Mg2TeS [Pna21, orthorhombic] / ML-r2SCAN+rVV10 / bulk modulus B0 47.6 GPa